| Formula | Symmetry | Theory | Average LTC at 300 K excluding isotope scattering, from r2SCAN Boltzmann transport calculations [W/m·K] |
|---|---|---|---|
| KMgBO3 | #198 | ML-r2SCAN | 2.37 |